Predictions of a model fitted to DFT for possibly hypothetical materials

an ML model of the study of a defect (r2SCAN+rVV10, against HSE06's band edges) run on ZnIn2SnAs4 (I-42m), interstitial F (remark: further charges may be stable) finished: defect formation energy at mid-gap under the most favorable growth conditions = 1.06 eV
an ML model of the study of a defect (r2SCAN+rVV10, against HSE06's band edges, with one trapped carrier's self-interaction removed) run on orthorhombic RbErZnSe3 (Cmcm, no. 63), ruthenium substituting for selenium (remark: further charges may be stable) finished: defect formation energy at mid-gap under the most favorable growth conditions = 3.03 eV
an ML model of the study of a defect (r2SCAN+rVV10, against HSE06's band edges) run on tetragonal MgZnTe2 (P-4m2, no. 115), silver substituting for magnesium (remark: further charges may be stable) finished: defect formation energy at mid-gap under the most favorable growth conditions = 0.12 eV
ML-r2SCAN with HSE06 band edges run on orthorhombic K3InP2 (Ibam, no. 72), barium substituting for potassium, at the allowed chemical potentials that minimize its formation energy (remark: further charges may be stable) finished: formation energy (EF = Eg/2) = 0.15 eV
ML-r2SCAN with HSE06 band edges run on tetragonal CuGaSe2 (I-42d, no. 122), vanadium substituting for copper, at the allowed chemical potentials that minimize its formation energy (remark: further charges may be stable) finished: formation energy (EF = Eg/2) = 1.33 eV
ML-r2SCAN+rVV10 with HSE06 band edges run on orthorhombic BeCd3Te4 (Pmn2_1, no. 31), cadmium vacancy, at the allowed chemical potentials that minimize its formation energy (remark: further charges may be stable) finished: formation energy (EF = Eg/2) = 0.61 eV
ML-r2SCAN+rVV10 with HSE06 band edges run on cubic Cu3VTe4 (P-43m, no. 215), molybdenum substituting for vanadium, at the allowed chemical potentials that minimize its formation energy (remark: further charges may be stable) finished: formation energy (EF = Eg/2) = 0.27 eV
ML-r2SCAN with HSE06 band edges run on Ca2PtSnO6 (P21/c), interstitial H, in the growth that favours it most (remark: further charges may be stable) finished: formation energy (EF = Eg/2) = 1.07 eV